Predictions of a model fitted to DFT for real and hypothetical materials.

ML-r²SCAN+rVV10 gives an orthorhombic Pd3S(001)/cubic indium phosphide (110) junction (remark: this method failed a lab check) a work of separation W_sep of 1.94 J/m². ML-r²SCAN+rVV10 gives a δ-Ni2Si(101)/delafossite PtCoO2(01-12) junction, lattice match 3 (remark: this method failed a lab check) a work of separation W_sep of 2.53 J/m². ML-DFT (r2SCAN) gives Nb3Ga (Pm-3n) an average linear thermal expansivity at T = 300 K of 8.3 ×10⁻⁶ K⁻¹. ML-r²SCAN+rVV10 gives tetragonal Ba4P2Te (I-42d, no. 122) a compression modulus of 34.6 GPa. ML-r²SCAN+rVV10 predicts that the (213) face of tetragonal Sr4CaTe5 (I4/mmm, no. 139) has a specific surface energy of 0.51 J/m². ML-r²SCAN with hybrid band edges gives a Si0.8Hf0.2Te2 gate dielectric on ML tungsten diselenide (remark: a learned potential made the glass; this method failed a lab check) an E_c(insulator) - E_c(semiconductor) of 0.72 eV. ML-r²SCAN+rVV10 predicts that triclinic C16H17CuNO4S (P-1, no. 2) has a shear modulus of elasticity of 6.1 GPa. ML-r²SCAN+rVV10 with HSE06 band edges gives Fm-3m Au(110) on R-3m SrCN2(01-12), fit 2 (remark: this method failed a lab check) a Schottky barrier height for electrons of 2.76 eV.